A fitted model's guesses for materials that may not exist

When Fm-3m PbS(110) on P-3m1 SrMg2Sb2(0001) is calculated with ML-r²SCAN+rVV10 (remark: this method failed a lab check), the work of separation (WoS) is 0.78 J m⁻².